Estimated by a model fitted to DFT

surrogate r2SCAN predicts that Cl migration by the vacancy mechanism in Sc2O3 [Ia-3] (bixbyite, on O's site, paired with a vacancy of O, charge +1) has a migration barrier of 2.77 eV. estimated r2SCAN gives interstitial Ti diffusion in wurtzite BeO (net charge 0) a migration barrier of 1.14 eV. estimated HSE06 predicts that interstitial Re diffusion in 3C-CSi (singly positive) has a migration barrier of 2.53 eV. estimated HSE06 predicts that vanadium migration by the interstitial mechanism in Si [Fd-3m] (diamond-cubic, charge +3) has a migration barrier of 1.31 eV. surrogate HSE06 predicts that Fe migration by the interstitial mechanism in LiTaO3 [R3c] (rhombohedral, charge 0) has a migration barrier of 0.78 eV. surrogate r2SCAN predicts that interstitial Ag diffusion in diamond-cubic C (net charge 0) has a migration barrier of 1.92 eV. ML-r2SCAN predicts that diffusion of the $\mathrm{Ag_{Al}}$-$\mathrm{Va_{Al}}$ complex in corundum Al$_{2}$O$_{3}$ (net charge -5) has a migration barrier of 2.34 eV. ML-estimated r2SCAN gives diffusion of the $\mathrm{Ni_{Al}}$-$\mathrm{Va_{Al}}$ complex in zinc blende AlAs (doubly negative) a migration barrier of 1.99 eV. ML-HSE06 predicts that diffusion of the $\mathrm{Ta_{Ca}}$-$\mathrm{Va_{Ca}}$ complex in fluorite-type CaF$_{2}$ (singly positive) has a migration barrier of 2.91 eV. estimated r2SCAN gives Ta migration by the interstitial mechanism in MoS2 [P63/mmc] (bulk 2H, charge +1) a migration barrier of 1.56 eV. ML-predicted r2SCAN gives diffusion of the $\mathrm{Cl_{Ta}}$-$\mathrm{Va_{Ta}}$ complex in bcc Ta a migration barrier of 1.15 eV. ML-estimated r2SCAN predicts that interstitial Br diffusion in diamond-cubic Ge (singly negative) has a migration barrier of 1.18 eV. ML-predicted HSE06 gives interstitial N diffusion in zinc blende InP (singly negative) a migration barrier of 1.71 eV. surrogate r2SCAN predicts that interstitial Mg diffusion in tetragonal O$_{2}$Zr (doubly positive) has a migration barrier of 2.09 eV. ML-predicted HSE06 predicts that interstitial Fe diffusion in rutile O$_{2}$Ti (net charge 0) has a migration barrier of 0.7 eV. ML-estimated r2SCAN predicts that interstitial Cu diffusion in zinc blende SeZn (doubly positive) has a migration barrier of 0.34 eV. ML-predicted r2SCAN predicts that interstitial S diffusion in bixbyite O$_{3}$Y$_{2}$ (doubly negative) has a migration barrier of 1.63 eV. ML-predicted HSE06 gives interstitial Ni diffusion in zircon-type HfO$_{4}$Si (singly positive) a migration barrier of 0.45 eV. estimated r2SCAN predicts that Hf migration by the interstitial mechanism in WS2 [P63/mmc] (bulk 2H, charge 0) has a migration barrier of 1.6 eV. ML-estimated r2SCAN gives Se migration by the vacancy mechanism in Ga2O3 [C2/m] (β-phase, on O's site, paired with a vacancy of O, charge 0) a migration barrier of 3.75 eV. ML-r2SCAN gives diffusion of the $\mathrm{Se_{O}}$-$\mathrm{Va_{O}}$ complex in wurtzite OZn (net charge 0) a migration barrier of 2.67 eV. ML-predicted HSE06 predicts that interstitial Ti diffusion in rock salt MgO (net charge 0) has a migration barrier of 0.96 eV. surrogate r2SCAN gives Cu migration by the vacancy mechanism in GaSb [F-43m] (zinc-blende, on Ga's site, paired with a vacancy of Ga, charge +1) a migration barrier of 1.35 eV. ML-HSE06 gives interstitial Cr diffusion in rutile GeO$_{2}$ (doubly positive) a migration barrier of 1.15 eV. ML-r2SCAN predicts that interstitial Mn diffusion in ordered ferroelectric Hf$_{0.5}$Zr$_{0.5}$O$_{2}$ (singly positive) has a migration barrier of 2.05 eV. ML-estimated r2SCAN predicts that interstitial Cl diffusion in hexagonal La$_{2}$O$_{3}$ (singly positive) has a migration barrier of 1.2 eV. ML-predicted r2SCAN predicts that interstitial Hf diffusion in tetragonal OSn (doubly positive) has a migration barrier of 1.42 eV. estimated r2SCAN predicts that B migration by the interstitial mechanism in Si2N2O [Cmc21] (orthorhombic, charge +1) has a migration barrier of 1.6 eV. ML-r2SCAN gives Mn migration by the interstitial mechanism in YOF [R-3m] (rhombohedral, charge 0) a migration barrier of 1.92 eV. ML-predicted r2SCAN predicts that diffusion of the $\mathrm{Re_{Ir}}$-$\mathrm{Va_{Ir}}$ complex in fcc Ir has a migration barrier of 2.6 eV. ML-estimated HSE06 predicts that interstitial Cu diffusion in hexagonal BN (singly negative) has a migration barrier of 0.15 eV. ML-predicted r2SCAN predicts that diffusion of the $\mathrm{Re_{Nb}}$-$\mathrm{Va_{Nb}}$ complex in bcc Nb has a migration barrier of 1.65 eV.